# Machine-learning estimates for known or invented materials (not calculations)

Rb3NaBe2H8 (P-3m1)
functional: ML-r2SCAN
crystal binding energy relative to isolated atoms: 2.46 eV atom⁻¹

Ga2Ca5As6 (No. 55)
functional: ML-r2SCAN+rVV10
crystal binding energy relative to isolated atoms: 3.84 eV atom⁻¹

K3Sb9I2Br4O12 (No. 36)
functional: ML-r2SCAN
crystal binding energy relative to isolated atoms: 3.61 eV atom⁻¹

PdAl3C2Sb (No. 160)
functional: ML-r2SCAN
crystal binding energy relative to isolated atoms: 4.91 eV atom⁻¹

Ca2Ga3FeS8 (P213)
functional: ML-r2SCAN+rVV10
crystal binding energy relative to isolated atoms: 4.22 eV atom⁻¹

Na3Hf3Ti2Co5Ge5 (C2)
functional: ML-r2SCAN+rVV10
crystal binding energy relative to isolated atoms: 4.77 eV atom⁻¹

MnRh4Al3 (Pmmm)
functional: ML-r2SCAN
crystal binding energy relative to isolated atoms: 5.53 eV atom⁻¹

CoCs3 (No. 194)
functional: ML-r2SCAN+rVV10
crystal binding energy relative to isolated atoms: 1.69 eV atom⁻¹

Zn3Sr4Sc (P4/mmm)
functional: ML-r2SCAN
crystal binding energy relative to isolated atoms: 2.04 eV atom⁻¹

LaRb3F6 (No. 14)
functional: ML-r2SCAN
crystal binding energy relative to isolated atoms: 4.63 eV atom⁻¹

BiTlCa4As4 (No. 10)
functional: ML-r2SCAN+rVV10
crystal binding energy relative to isolated atoms: 3.59 eV atom⁻¹

TlInP8Pd9S30 (No. 15)
functional: ML-r2SCAN+rVV10
crystal binding energy relative to isolated atoms: 3.78 eV atom⁻¹

Sc8Al2Ge (C2/m)
functional: ML-r2SCAN
crystal binding energy relative to isolated atoms: 4.29 eV atom⁻¹

Mn2Nb2Si2C (No. 12)
functional: ML-r2SCAN
crystal binding energy relative to isolated atoms: 5.60 eV atom⁻¹

AlGa3Sr4 (No. 25)
functional: ML-r2SCAN
crystal binding energy relative to isolated atoms: 2.80 eV atom⁻¹

GaPtSi (No. 166)
functional: ML-r2SCAN
crystal binding energy relative to isolated atoms: 4.97 eV atom⁻¹

Ti2InLi2 (No. 187)
functional: ML-r2SCAN
crystal binding energy relative to isolated atoms: 3.07 eV atom⁻¹

Ni2NaSb4Se3S4 (No. 10)
functional: ML-r2SCAN
crystal binding energy relative to isolated atoms: 3.29 eV atom⁻¹

Hf6Pt3La2 (No. 189)
functional: ML-r2SCAN
crystal binding energy relative to isolated atoms: 6.43 eV atom⁻¹

Sc2TeO6 (No. 136)
functional: ML-r2SCAN
crystal binding energy relative to isolated atoms: 5.76 eV atom⁻¹

Cu5Ga4 (P-1)
functional: ML-r2SCAN
crystal binding energy relative to isolated atoms: 3.47 eV atom⁻¹

Ga6Au3La2 (No. 189)
functional: ML-r2SCAN
crystal binding energy relative to isolated atoms: 3.83 eV atom⁻¹

NaCa14RuO32 (No. 44)
functional: ML-r2SCAN
crystal binding energy relative to isolated atoms: 4.67 eV atom⁻¹

Ca4As2Te (No. 227)
functional: ML-r2SCAN+rVV10
crystal binding energy relative to isolated atoms: 3.94 eV atom⁻¹